Machine-learning estimates, not calculations

beta-Si3N4 in P63/m, 1NN complex of substitutional As on the N site with substitutional C on the N site by estimated HSE06 → stabilization energy of the pair in As_N(0) + C_N(0) → As_N–C_N(0) 0.55 eV